# Output of a DFT surrogate for real and hypothetical materials

ML-r2SCAN run on TiSe–Ge(111) interface finished: interface energy = 0.79 J/m²